# Machine-learning estimates (not simulated directly)

* C15H10ClTaO4Se (space group No. 2): ML-r2SCAN+rVV10 hole mass 8.8 m_e
* CdBeTe2 (space group P3m1): ML-r2SCAN+rVV10 electron effective mass 0.33 m_e
* BeSnO3(1 1 1) surface (space group No. 73): ML-RPBE adsorption energy of H by RPBE -0.60 eV
* C2H6O6S2Zn (space group No. 9), carbon-on-hydrogen antisite (C_H): ML-r2SCAN with HSE06 band edges (remark: further charges may be stable) transition level above valence band (+1/0) 2.20 eV
* TaIr2(1 1 0) surface (space group No. 139): ML-r²SCAN adsorption energy of F by r2SCAN -1.52 eV
* Dy2Tc2O7 (space group No. 227): ML-HSE electronic permittivity 5.26
* P6/mmm NbAu2(10-10) on P21/c Ba3P14(011): ML-r2SCAN+rVV10 with HSE06 band edges (remark: this method failed a lab check) electron barrier 1.07 eV
* La6Cu5Ga(1 1 0) surface (space group No. 65): ML-RPBE adsorption energy of C by RPBE 2.07 eV
* Ca3MoN3 (space group No. 63): ML-r²SCAN bulk modulus 91 GPa
* ordered Cd0.5Zn0.5As2(1 1 0) surface (space group No. 76), from the bulk band edges: ML-r²SCAN ionization potential 4.93 eV
* tetragonal BAsO4(100) on cubic Cu3TaTe4(110): ML-r2SCAN+rVV10 (remark: this method failed a lab check) work of separation 0.33 J/m²
* Zn0.75Hg0.25S/GaSb0.1875As0.8125 heterojunction, (110) orientation, at the in-plane lattice constant of InP: ML-HSE06 + SOC (remark: this method failed a lab check) electron barrier from the first layer into the second 0.16 eV